## SrMgZnSb2 in P3m1, B on Zn's site
ML-r2SCAN+rVV10 with HSE06 band edges results
remark: further charges may be stable
donor level (+/0) above Ev: 0.32 eV

## Al2MgSiP4 in P-42m, O-on-P substitution (OP)
ML-hybrid DFT (HSE06) results
remark: further charges may be stable
donor level (+/0) above Ev: 1.43 eV

## K2MgSnO4 in P21, interstitial In
ML-DD-RSH-CAM results
remark: further charges may be stable
donor level (+/0) above Ev: 6.11 eV

## GeTeS in C2/c, interstitial S (S_i)
ML-r2SCAN+rVV10 with HSE06 band edges results
remark: further charges may be stable
donor level (+/0) above Ev: 0.19 eV

## AlMg2AgTe4 in I-42m, In-on-Mg substitution (InMg)
ML-DD-RSH-CAM results
remark: further charges may be stable
donor level (+/0) above Ev: 2.34 eV

## Mg3BeAl8O16 in P63mc, interstitial O
ML-hybrid DFT (HSE06) results
remark: further charges may be stable
donor level (+/0) above Ev: 1.14 eV

## MgCu2GeTe4 in I-42m, Ni-on-Cu substitution (NiCu)
ML-hybrid DFT (HSE06) results
remark: further charges may be stable
donor level (+/0) above Ev: 0.26 eV

## Ca2AlSbPbO7 in C2/m, Bi-on-Pb substitution (BiPb)
ML-r2SCAN with HSE06 band edges results
remark: further charges may be stable
donor level (+/0) above Ev: 3.15 eV

## GaInCu2O4 in P-3m1, Si-on-Ga substitution (SiGa)
ML-hybrid DFT (HSE06) results
remark: further charges may be stable
donor level (+/0) above Ev: 1.79 eV

## VCu2RbS4 in Ama2, Mg-on-Cu substitution (Mg_Cu)
ML-r2SCAN with HSE06 band edges results
remark: further charges may be stable
donor level (+/0) above Ev: 0.99 eV

## In3Tl3Ta3KO14 in C2/c, O vacancy (VO)
ML-r2SCAN with HSE06 band edges results
remark: further charges may be stable
donor level (+/0) above Ev: 2.27 eV

## In7Cd4GdO16 in Fd-3m, interstitial Cd (Cd_i)
ML-hybrid DFT (HSE06) results
remark: further charges may be stable
donor level (+/0) above Ev: 2.59 eV

## Li5AlO4 (pentalithium aluminate) in Pbca, N-on-O substitution (NO)
ML-r2SCAN with HSE06 band edges results
remark: further charges may be stable
donor level (+/0) above Ev: 1.49 eV

## SrAu2S2 in I41/amd, Br on S's site
ML-r2SCAN+rVV10 with HSE06 band edges results
remark: further charges may be stable
donor level (+/0) above Ev: 1.58 eV

## Nd4Cd15S21 in P31m, Mg on Nd's site
ML-hybrid DFT (HSE06) results
remark: further charges may be stable; 4f levels left out
donor level (+/0) above Ev: 0.33 eV

## Os2Si3 in Pbcn, As on Si's site
ML-DD-RSH-CAM results
remark: further charges may be stable
donor level (+/0) above Ev: 1.34 eV

## TiHfRb4I2O5 in Amm2, interstitial Ti (Ti_i)
ML-r2SCAN with HSE06 band edges results
remark: further charges may be stable
donor level (+/0) above Ev: 3.78 eV

## CuBSe2 in Pna21, Zn-on-Cu substitution (ZnCu)
ML-r2SCAN with HSE06 band edges results
remark: further charges may be stable
donor level (+/0) above Ev: 2.00 eV

## IrCuS2 in P21/m, As-on-S substitution (AsS)
ML-hybrid DFT (HSE06) results
remark: further charges may be stable
donor level (+/0) above Ev: 0.13 eV

## Ca5SrO6 in C2/m, Cl-on-O substitution (ClO)
ML-hybrid DFT (HSE06) results
remark: further charges may be stable
donor level (+/0) above Ev: 5.21 eV

## barytocalcite barium calcium carbonate, Cl-on-O substitution (ClO)
ML-hybrid DFT (HSE06) results
remark: further charges may be stable
donor level (+/0) above Ev: 3.48 eV

## CuMg2O3 in Cmc21, Cl-on-O substitution (ClO)
ML-hybrid DFT (HSE06) results
remark: further charges may be stable
donor level (+/0) above Ev: 2.33 eV

## HfBaN2 in P4/nmm, La-on-Ba substitution (LaBa)
ML-hybrid DFT (HSE06) results
remark: further charges may be stable
donor level (+/0) above Ev: 2.27 eV

## BeCd3S4 in P-43m, In-on-Cd substitution (InCd)
ML-hybrid DFT (HSE06) results
remark: further charges may be stable
donor level (+/0) above Ev: 2.73 eV

## AgFeO2 (silver ferrite) in R-3m, interstitial Fe (Fe_i)
ML-hybrid DFT (HSE06) results
remark: further charges may be stable
donor level (+/0) above Ev: 1.98 eV

## AlZnCdAgS4 in I-4, vanadium-on-Zn substitution
ML-r2SCAN+rVV10 with HSE06 band edges results
remark: further charges may be stable
donor level (+/0) above Ev: 1.83 eV

## CaC (calcium monocarbide) in P-62m, P-on-C substitution (PC)
ML-hybrid DFT (HSE06) results
remark: further charges may be stable
donor level (+/0) above Ev: 0.77 eV

## ScGa7N8 in Cm, Fe on Sc's site
ML-hybrid DFT (HSE06) results
remark: further charges may be stable
donor level (+/0) above Ev: 0.18 eV

## MgCa3O4 in Cmmm, F-on-O substitution (FO)
ML-hybrid DFT (HSE06) results
remark: further charges may be stable
donor level (+/0) above Ev: 5.57 eV

## Na14Ba2O9 in P-3, O vacancy
ML-DD-RSH-CAM results
remark: further charges may be stable
donor level (+/0) above Ev: 4.53 eV

## CoAs3 (cobalt triarsenide) in Im-3, S-on-As substitution (SAs)
ML-hybrid DFT (HSE06) results
remark: further charges may be stable
donor level (+/0) above Ev: 0.21 eV

## ZrMg2O4 in R-3m, N-on-O substitution (NO)
ML-DFT (r2SCAN) results
remark: further charges may be stable
donor level (+/0) above Ev: 1.19 eV